Output of a DFT surrogate (not calculations).

crystal & space group & case & method & remark & result \\
\hline
single-layer TiS₃ on an IrO₂(110) electrode & - & - & ML-r²SCAN+rVV10 & - & unrelaxed work of separation 1.40 J/m² \\
tetragonal TaAl₈ & I4/mmm & - & ML-r²SCAN & - & shear modulus 38.3 GPa \\
two-layer MnBi₂Te₄ & - & - & ML-r²SCAN+rVV10 & this method failed a lab check & work of separation 0.301 J/m² \\
arsenic-tellurium-selenium glass (19 at.% As, 60 at.% Te and 21 at.% Se) & - & - & ML-r²SCAN+rVV10 & a learned potential made the glass & formation energy 0.09 eV/atom \\
half-Heusler TaRuSb(110)/kesterite-type Cu₂ZnSnS₄(100) junction, coincidence cell 2 & - & - & ML-r²SCAN+rVV10 & this method failed a lab check & work of separation 2.05 J/m² \\
antimony-tellurium-sulfur glass (44 at.% Sb, 21 at.% Te and 35 at.% S) & - & - & ML-r²SCAN with HSE06's shift & a learned potential made the glass; this method failed a lab check & predicted Tauc gap 0.99 eV \\
orthorhombic Rb₂HfSiI₁₀ & Pmma & - & ML-r²SCAN and r²SCAN+rVV10 & - & electronic permittivity 4.18 \\
orthorhombic Rb₂O₂H₂TeCl₄ & Cmc2₁ & - & ML-HSE06 & - & predicted band gap 4.27 eV \\
rhombohedral AgRhO₂ & R-3m & substitutional N impurity at the O site & ML-r²SCAN with HSE06 band edges & further charges may be stable & transition level above valence band (+1/0) 0.30 eV \\
(103) tetragonal LuCu₂Co₂ surface & I4/mmm & - & ML-RPBE & - & adsorption energy of H by RPBE -0.48 eV \\
amorphous Hf80Co11Zr9 oxide & - & - & ML-r²SCAN & a learned potential made the glass & static dielectric constant 19.6 \\
Sr₁₈.₄Si₁₃.₉La₈.₆O₅₉.₁ glass & - & - & ML-HSE06 & a learned potential made the glass & predicted gap with tail states 5.12 eV \\